# ML estimates for real and hypothetical materials (not simulated directly)

ML-r2SCAN meta-GGA run on AgLaYS3 [C2/m], (10-1) surface finished: work function = 3.23 eV